Estimates for ideal, clean interfaces

Compound & Method & Remark & Work of separation [J/m²] \\
\hline
Mo$_{3}$B$_{2}$(100) grown on Ag$_{3}$Sn(001) & ML-estimated r2SCAN+rVV10 & - & 2.75 \\
Mn$_{3}$Ga(001) grown on B$_{6}$O(01-12) & ML-estimated r2SCAN+rVV10 & this method failed a lab check: work of separation & 3.51 \\
Pm-3m YPd3(110) on I4/mcm KN3(100) & ML-estimated r2SCAN+rVV10 & this method failed a lab check: work of separation & 1.03 \\
Cmcm TaB(010) on Cmcm KCuO2(110) & ML-estimated r2SCAN+rVV10 & this method failed a lab check: work of separation & 4.66 \\
P63/mmc YSF(0001) on I4/mcm TlInSe2(100) & ML-estimated r2SCAN+rVV10 & - & 0.41 \\
CrN(100) grown on SnF$_{4}$(001) & ML-estimated r2SCAN+rVV10 & - & 1.22 \\
CsN$_{3}$(112) grown on MgO(100) & ML-estimated r2SCAN+rVV10 & - & 0.5 \\
Pd(001)/Sr-terminated SrZrO$_{3}$(010) (orthorhombic perovskite type) & ML-estimated r2SCAN+rVV10 & this method failed a lab check: a work of adhesion's change between two substrates & 1.3 \\
Ta(100) grown on CaCl$_{2}$(100) & ML-estimated r2SCAN+rVV10 & this method failed a lab check: work of separation & 0.63 \\
Pt(001)/NiGe(111) (MnP type) & ML-estimated r2SCAN+rVV10 & this method has passed no lab check, and failed one on pairs that react & 3.99 \\
Pmn21 Cu2HgSiSe4(010) on Fm-3m Li2Te(111) & ML-estimated r2SCAN+rVV10 & - & 0.34 \\
hexagonal NbN(10-11) grown on AgGaS$_{2}$(101) & ML-estimated r2SCAN+rVV10 & this method failed a lab check: work of separation & 2.38 \\
HoHg(110) grown on trigonal SiO$_{2}$(10-10) & ML-estimated r2SCAN+rVV10 & this method failed a lab check: work of separation & 3.13 \\
P63/mmc Re(0001) on Fm-3m Na2S(111) & ML-estimated r2SCAN+rVV10 & this method failed a lab check: work of separation & 0.57 \\
PdCoO$_{2}$(01-12) grown on cubic GeTe(110) & ML-estimated r2SCAN+rVV10 & this method failed a lab check: work of separation & 1.14 \\
Fe$_{3}$O$_{4}$(100) grown on PbSe(110) & ML-estimated r2SCAN+rVV10 & this method failed a lab check: work of separation & 0.8 \\
CuAu$_{3}$(110) grown on YGe$_{3}$(010) & ML-estimated r2SCAN+rVV10 & - & 3.02 \\
Ru(10-10) grown on YbHg(110) & ML-estimated r2SCAN+rVV10 & - & 3.26 \\
TiAl$_{3}$(001) grown on Rh(111) & ML-estimated r2SCAN+rVV10 & - & 5.19 \\
hexagonal CdS(0001)B grown on CaAgAs(10-10) & ML-estimated r2SCAN+rVV10 & - & 1.33 \\
Ta(110)/Ca-terminated CaSnO$_{3}$(010) (orthorhombic perovskite type) & ML-estimated r2SCAN+rVV10 & this method failed a lab check: a work of adhesion's change between two substrates & 1.89 \\
YPt$_{2}$(110) grown on MgF$_{2}$(100) & ML-estimated r2SCAN+rVV10 & this method failed a lab check: work of separation & 1.01 \\
Ti$_{5}$Si$_{3}$(10-10) grown on Ca$_{2}$Al$_{2}$O$_{5}$(010) & ML-estimated r2SCAN+rVV10 & this method failed a lab check: work of separation & 2.56 \\
Re(10-10) grown on cubic GaN(100) & ML-estimated r2SCAN+rVV10 & this method failed a lab check: work of separation & 4.96 \\